BaSi₂P₂ (P4₂mc), (101) face by ML-DFT-r2SCAN => surface energy σ 0.76 J/m²
ordered inverse spinel magnesium gallate (P4₁22), (110) face by ML-DFT-r2SCAN => surface energy σ 1.39 J/m²
KTlHfTe₃ (P2₁/m), (102̄) face by ML-r2SCAN+rVV10 => surface energy σ 0.31 J/m²
PdAg₂Sn₄ (C2/m), (001) face by ML-DFT-r2SCAN => surface energy σ 0.63 J/m²
ScWB₂ (Cmcm), (001) face by ML-DFT-r2SCAN => surface energy σ 2.87 J/m²
Hf₂Sc₇Al₁₄In₃Ag₇ (P4/mmm), (001) face by ML-r2SCAN+rVV10 => surface energy σ 1.24 J/m²
Rh₃Cu₂Ga₄ (I4/mmm), (107) face by ML-DFT-r2SCAN => surface energy σ 1.35 J/m²
CsRb₃Se₂ (C2/m), (100) face by ML-DFT-r2SCAN => surface energy σ 0.18 J/m²
NaSrIrH₆ (F4̄3m), (110) face by ML-r2SCAN+rVV10 => surface energy σ 0.71 J/m²
Hf2Co2Si (Cmmm), (150) surface by ML-DFT-r2SCAN => surface energy σ 2.09 J/m²
Rb₂MnSn₂S₄ (P6̄m2), (202̄1) face by ML-DFT-r2SCAN => surface energy σ 0.27 J/m²
MgRhGe (I4/mmm), (112) face by ML-DFT-r2SCAN => surface energy σ 1.15 J/m²
InNb2ReO6 (Amm2), (100) surface by ML-DFT-r2SCAN => surface energy σ 0.21 J/m²
ZrAl2P2 (P-6m2), (11-23) surface by ML-DFT-r2SCAN => surface energy σ 0.78 J/m²
La₆TiRu₂N₉ (Immm), (001) face by ML-DFT-r2SCAN => surface energy σ 0.99 J/m²
LaCu₃Mo₆As₂S₆ (R3̄), (123̄2) face by ML-r2SCAN+rVV10 => surface energy σ 1.01 J/m²